crystal  space group  method  optical anisotropy Δn in the long-wavelength limit
ZrSnF6  P2/c  ML-r2SCAN shifted to the HSE06 gap  0.052
W2Cr2VLaCl2O8  Pmm2, orthorhombic  ML-r2SCAN+U+rVV10 shifted to the HSE06 gap  0.195
MgCaGeO4 olivine  -  ML-r2SCAN+U shifted to the HSE06 gap  0.030
FeRbP2S6  P-1, triclinic  ML-r2SCAN shifted to the HSE06 gap  0.30
BaCa4Se5  C2/m  ML-r2SCAN+rVV10 shifted to the HSE06 gap  0.0055
Ca2SrSbAs  P4mm, tetragonal  ML-r2SCAN+rVV10 shifted to the HSE06 gap  0.040
BiInNbTaO8  Pnnm, orthorhombic  ML-r2SCAN+rVV10 shifted to the HSE06 gap  0.074
RuMgSm2O6  P2_1/c, monoclinic  ML-r2SCAN shifted to the HSE06 gap  0.115